crystalline La<sub>3</sub>FeN<sub>4</sub> gate on amorphous ZrO<sub>2</sub>, interfacial oxygen 2 nm⁻²
functional: ML-DFT (r2SCAN)
remark: a learned potential made the glass
unrelaxed work of adhesion: 3.5 J m⁻²

Nb<sub>3</sub>Ti gate on amorphous HfSiO<sub>4</sub>
functional: ML-DFT (r2SCAN)
remark: a learned potential made the glass
unrelaxed work of adhesion: 2.4 J m⁻²